{"compound": "1L platinum ditelluride contacted by osmium(0001)", "method": "ML-r²SCAN+rVV10", "unrelaxed interfacial cleavage energy [J m⁻²]": 1.8}
{"compound": "monoclinic C6H7NO2Se", "space_group": "Pc", "system": "V_{H}", "method": "ML-r²SCAN+rVV10 with HSE06 band edges", "remark": "further charges may be stable", "(0/−) CTL above the VBM [eV]": 2.9}
{"compound": "tetragonal Li8MgNi", "space_group": "P4mm", "system": "paired Mg-on-Ni and Ni-on-Mg antisites, charge: 0", "method": "ML-r2SCAN", "close anti-site pair energy [eV]": 0.3}
{"compound": "P21/m titanium trisulfide (001)/R-3m potassium bismuth sulfide (10-14) heterojunction", "method": "ML-r²SCAN+rVV10 with HSE06 band edges", "valence band offset E_v(TiS3) − E_v(KBiS2) [eV]": -0.5}
{"compound": "tetragonal Hf2Nb2Pd", "space_group": "I4/mmm", "method": "ML-r2SCAN", "G-modulus [GPa]": 54}
{"compound": "CaAl2O4", "space_group": "Pnma", "system": "O migration by the vacancy mechanism, charge: -2, path: the easiest", "method": "ML-HSE06 on a learned potential's paths", "migration energy barrier [eV]": 0.9}
{"compound": "film of C2/c Bi2Se3O10(100) on F-43m indium phosphide (110)", "method": "ML-r²SCAN+rVV10", "remark": "this method failed a lab check", "work of separation [J m⁻²]": 0.6}
{"compound": "ZrZn on AlGaSb2(110)", "method": "ML-r2SCAN", "interface energy [J m⁻²]": 0.3}
{"compound": "R-3m SrNiF6(11-20) on P4/mbm KAlF4(001)", "method": "ML-r²SCAN+rVV10 with HSE06 band edges", "valence band offset E_v(SrNiF6) − E_v(KAlF4) [eV]": -1.6}
{"compound": "ScNi2 on β-Ga2O3(001)", "method": "ML-r²SCAN with HSE06 band edges", "remark": "this method failed a lab check", "Φ_Bn [eV]": 0.0}
{"compound": "tetragonal MgCo4P2", "space_group": "P42/mnm", "method": "ML-r2SCAN", "Drude plasma energy ħΩ_p [eV]": 2.8}
{"compound": "Cr2AlC", "space_group": "Pnma", "system": "(001) surface", "method": "an ML model of the study of adsorption in HSE06+D4 (starting from r²SCAN's structures)", "H* adsorption energy ΔE_ads (hybrid DFT, HSE06+D4) [eV]": -0.8}
{"compound": "1L α-In2Se3 (octahedral indium down) contacted by iridium oxide (110)", "method": "ML-r²SCAN+rVV10 with HSE06 band edges", "remark": "this method failed a lab check", "Φ_Bn [eV]": 0.1}
{"compound": "tetragonal Mg8CuBi4Au", "space_group": "I4/mcm", "method": "ML-r²SCAN+rVV10", "ΔH_f [eV atom⁻¹]": -0.3}
{"compound": "junction between AlxGa1−xSb (x = 0.9375) and In0.0625Al0.8125Ga0.125Sb on a (001) GaSb substrate", "method": "ML-HSE06 + spin-orbit coupling", "remark": "this method failed a lab check", "valence band offset E_v(Al0.9375Ga0.0625Sb) − E_v(In0.0625Al0.8125Ga0.125Sb) [eV]": -0.1}
{"compound": "film of Im-3m potassium(111) on P3121 germanium dioxide (10-10)", "method": "ML-r²SCAN+rVV10", "remark": "this method failed a lab check", "work of separation [J m⁻²]": 2.0}